Estimates, from a fitted model

For each compound: ML-estimated formation enthalpy [eV/atom]; ML-estimated bulk modulus K [GPa]; ML-estimated highest phonon frequency [cm⁻¹]; ML-estimated melting point [K]
Ho<sub>2</sub>HfO<sub>5</sub> is -3.90, 150, 737, 2700
Li2P is -0.72, 37.7, 479, 1200
Li<sub>3</sub>Al<sub>2</sub>OF<sub>7</sub> is -3.55, 83, 765, 1100
NbN<sub>0.246</sub>C<sub>0.574</sub> is -0.85, 288, 710, 2900
CrBa<sub>2</sub>O<sub>5</sub> is -2.68, 55, 944, 1600
NaCr<sub>3</sub> is 0.25, 66, 315, 1200
GdLiK<sub>2</sub>Cl<sub>6</sub> (Fm-3m, no. 225) is -2.41, 23.9, 290, 930
IrSnCuO5 is -1.21, 195, 730, 1500